Estimates from a network trained on simulations for possibly hypothetical materials (not calculations)

At the ML-r²SCAN level, Al₈ScZr₃ (space group P3m1, trigonal) shows an interband imaginary permittivity ε″ at 1 eV of 38.4.
At the ML-r²SCAN level, AgGaIn (space group F4̄3m, cubic) shows an interband imaginary permittivity ε″ at 1 eV of 29.4.
At the ML-r2SCAN+rVV10 level, CdSn₂Te₃ (space group P3̄m1, trigonal) shows an interband imaginary permittivity ε″ at 1 eV of 9.7.
According to ML-r²SCAN, Ag₄K₆Pt (space group I4̄2m, tetragonal) has an interband imaginary permittivity ε″ at 1 eV of 15.0.
According to ML-r²SCAN, AgB₂Mg₂Rh₅ (space group P4/mbm, tetragonal) has an interband imaginary permittivity ε″ at 1 eV of 30.8.
At the ML-r²SCAN level, BiNiPd (space group P4/nmm, tetragonal) shows an interband imaginary permittivity ε″ at 1 eV of 32.0.
At the ML-r²SCAN level, Al₄Au₃BaCoSr (space group C2, monoclinic) shows an interband imaginary permittivity ε″ at 1 eV of 31.3.
At the ML-r²SCAN level, Hf₂InSnZn₄ (space group P4₂/nnm, tetragonal) shows an interband imaginary permittivity ε″ at 1 eV of 21.1.
According to ML-r²SCAN, Hf5Zr4Sc6Si5 (space group P2/m) has an interband imaginary permittivity ε″ at 1 eV of 32.7.
According to ML-r²SCAN, AuGe₄Zr₂ (space group Cmcm, orthorhombic) has an interband imaginary permittivity ε″ at 1 eV of 38.7.
According to ML-r2SCAN+rVV10, La₂Rb₂SSc₂ (space group I4/mmm, tetragonal) has an interband imaginary permittivity ε″ at 1 eV of 20.6.
According to ML-r²SCAN, Al₆NiSi₂ (space group P6̄2m, hexagonal) has an interband imaginary permittivity ε″ at 1 eV of 43.1.
At the ML-r²SCAN level, La8Ru2Rh3 (space group C2/m) shows an interband imaginary permittivity ε″ at 1 eV of 31.4.
At the ML-r²SCAN level, Ba₆GdO₈ (space group Fm3̄m, cubic) shows an interband imaginary permittivity ε″ at 1 eV of 1.30.
At the ML-r²SCAN level, IrPt₃Ti₄ (space group P6₃mc, hexagonal) shows an interband imaginary permittivity ε″ at 1 eV of 36.1.
According to ML-r2SCAN+rVV10, BaBiHf (space group P4/nmm, tetragonal) has an interband imaginary permittivity ε″ at 1 eV of 9.8.
At the ML-r²SCAN level, In₂Mg₂Mo₅Sb (space group P4/mbm, tetragonal) shows an interband imaginary permittivity ε″ at 1 eV of 28.6.
According to ML-r²SCAN, CuTa3S6 (space group R-3) has an interband imaginary permittivity ε″ at 1 eV of 4.40.
According to ML-r²SCAN, Y2PtGe (space group Amm2) has an interband imaginary permittivity ε″ at 1 eV of 26.2.
At the ML-r²SCAN level, BNZr₄ (space group P2/m, monoclinic) shows an interband imaginary permittivity ε″ at 1 eV of 28.5.
According to ML-r²SCAN, CuGe₂PdSiSr (space group P3m1, trigonal) has an interband imaginary permittivity ε″ at 1 eV of 30.4.
At the ML-r²SCAN level, ErThCo (space group P21/m) shows an interband imaginary permittivity ε″ at 1 eV of 37.8.
At the ML-r²SCAN level, Mn₂SbTi (space group Fm3̄m, cubic) shows an interband imaginary permittivity ε″ at 1 eV of 24.4.
At the ML-r²SCAN level, Ga₇Ge₇O₁₁Ru₃Sb₇ (space group P4/nmm, tetragonal) shows an interband imaginary permittivity ε″ at 1 eV of 5.01.
According to ML-r²SCAN, Ti3SnN (space group Pm-3m) has an interband imaginary permittivity ε″ at 1 eV of 33.3.
According to ML-r²SCAN, SrPd6Ca6 (space group R3m) has an interband imaginary permittivity ε″ at 1 eV of 35.0.
According to ML-r²SCAN, Ti2Ni3Si2 (space group Pbam) has an interband imaginary permittivity ε″ at 1 eV of 34.8.
According to ML-r²SCAN, Si₂Ti₃ (space group P4/mmm, tetragonal) has an interband imaginary permittivity ε″ at 1 eV of 27.4.
According to ML-r²SCAN, AgHf₃N (space group Pm3̄m, cubic) has an interband imaginary permittivity ε″ at 1 eV of 16.3.
According to ML-r²SCAN, ZnScGa2Al2 (space group P-3m1) has an interband imaginary permittivity ε″ at 1 eV of 55.6.
According to ML-r2SCAN+rVV10, BiNi₂Sb₃ (space group R3̄, rhombohedral) has an interband imaginary permittivity ε″ at 1 eV of 43.7.
According to ML-r²SCAN, Ge₈Hf₂Nb₁₄Ru₃ (space group R3m, rhombohedral) has an interband imaginary permittivity ε″ at 1 eV of 43.4.